Estimates, from a fitted model

# ML-estimated Poisson's ratio; ML-estimated heat of formation [eV atom⁻¹]; ML-estimated thermal conductivity κ [W/mK]
O$_{7}$SSeZn$_{2}$ is 0.30 -1.52 1.51
Rh$_{0.75}$Co$_{0.25}$ is 0.27 0.01 92
Cu$_{2}$MnP is 0.31 -0.24 13.3
In$_{0.91}$Bi$_{0.09}$ is 0.40 -0.06 21.1
BCNTi$_{3}$ is 0.20 -1.30 32.7
CdCo$_{2}$Ni$_{2}$Ru is 0.32 0.03 26.5
IN is 0.28 0.57 2.59
HgLa$_{2}$Ni$_{9}$ is 0.32 -0.25 18.7
Dy$_{2}$Gd$_{2}$O$_{7}$Sr is 0.27 -3.71 1.48
Cd$_{2}$S$_{4}$Sn is 0.32 -0.66 1.44
Rb$_{0.8}$Ni$_{0.22}$O$_{2}$ is 0.31 -1.02 1.26
Ga$_{0.2}$Sn$_{3.8}$ (Pm$\bar{3}$m, No. 221) is 0.36 -0.02 33.9
V0.3Pt0.7C0.91 is 0.33 0.07 14.3
Al$_{2}$CaDy$_{2}$O$_{7}$ is 0.24 -3.68 3.11
Al$_{3}$V$_{9}$Y is 0.29 -0.19 8.4
Gd3Ta6Co2 is 0.33 -0.09 8.9